| formula | symmetry | functional | formation energy [eV/atom] |
|---|---|---|---|
| BaSrIrO5 | C2/c | ML-r2SCAN | -2.02 |
| Sc₄MgPd₂Zn | R3̄m | ML-r2SCAN | -0.55 |
| La3Hf2NbNi4O11 | P-1 | ML-r2SCAN+U | -2.77 |
| LiBe2AlSe4 | I-4 | ML-r2SCAN+rVV10 | -1.05 |